Estimates, from a fitted model

For each compound: ML-estimated heat of formation [eV per atom]; ML-estimated average atomic volume [Å³]; ML-estimated hardness [GPa]; ML-estimated volume modulus [GPa]; ML-estimated Debye temperature Θ_D [K]
Pr₂Pd₂O₇ -2.07, 12.64, 10.4, 175, 439
GaBrO -1.71, 20.9, 2.77, 28.9, 230
CSe₃Br₁₅ -0.12, 32.9, 0.63, 8.9, 113
SmGa₁₀N₂ -0.30, 17.15, 3.99, 80, 297
SrGd₂PtO₅ (P4/mbm) -2.96, 13.81, 6.9, 153, 346
Na₃BiSe₃ -0.93, 26.0, 0.93, 24.1, 190
Ca₃GdI₉ -1.76, 41.9, 0.80, 15.4, 129
ErY₂ -0.08, 32.1, 0.500, 42.2, 209
NbCl (niobium monochloride) -0.90, 20.7, 2.56, 48.9, 230
K₂SiBr₆ (Fm3̄m) -1.43, 30.9, 0.85, 14.3, 144
Zr₅AgN₅ -1.63, 12.92, 14.2, 199, 508
Ag₅HTe₁₂ -0.04, 27.0, 1.34, 38.8, 152
ZrRh₅ -0.41, 14.90, 3.49, 230, 403
Zr0.95Hf0.05Br2.87 -1.63, 31.0, 1.47, 16.9, 154
AlKS₂ -1.56, 25.1, 1.28, 26.9, 262
SbI -0.20, 37.5, 0.68, 16.9, 125
DyCo0.9Ir0.1O2.968 -2.58, 10.70, 12.2, 189, 424
TiIn -0.24, 19.11, 2.73, 97, 343
Cr₂₃Ge₆ -0.11, 12.23, 9.9, 134, 517
GaClO -1.89, 18.45, 3.17, 31.6, 280
Zr₅Al₃ -0.47, 20.5, 7.1, 102, 354
Cd0.76Mn0.24Te -0.50, 32.9, 0.85, 38.8, 157
Ca₃Lu₆Os -0.15, 31.6, 1.73, 40.6, 178
Ti₃Ru -0.37, 15.81, 4.49, 149, 394